These calculated values have been blurred a little, so none is exact

We ran approximate HSE06 hybrid DFT on Zr on Hf's site next to a vacancy of O in HfO2 [Pca21] and found that its transition level ε(+/0) measured from the VBM is 3.84 eV. We ran approximate HSE06 hybrid DFT on Al on Ga's site next to Fe on Ga's site in wurtzite GaN [P63mc] and found that its transition level ε(0/−) measured from the VBM is 2.68 eV. We ran approximate HSE06 hybrid DFT on a complex of substitutional Be and substitutional N in carbon [Fd$\bar{3}$m, #227] and found that its transition level ε(0/−) measured from the VBM is 1.55 eV. We ran approximate HSE06 hybrid DFT on a complex of Y substituting for Al and Y substituting for Al in α-alumina and found that its transition level ε(+/0) measured from the VBM is 0.76 eV.